# Output of a DFT surrogate for known or invented materials (not first-principles results)

Calculations on Na2PtO2(011) covered by PtAl(110) with ML-r²SCAN+rVV10 with HSE06 band edges (remark: this method failed a lab check) yield an electron barrier of 1.4 eV.